Neural-network predictions for possibly hypothetical materials.

We ran ML-r²SCAN+rVV10 on N20Ag14O10Mg (P-1, #2) and found that its hole effective mass is 3.3 m_e.